According to ML-r²SCAN, NiLaN glass (atomic ratio Ni:La:N = 67:7:26) (remark: a learned potential made the glass) has a per-atom formation energy of -0.07 eV/atom.